# Properties predicted by machine learning for real and hypothetical materials

| Crystal | Method | Remark | Work of separation [J/m2] |
|---|---|---|---|
| rhombohedral LaCuO2 (01-12) covered by half-Heusler HoAuSn (110) | ML-r²SCAN+rVV10 | this method failed a lab check | 1.4 |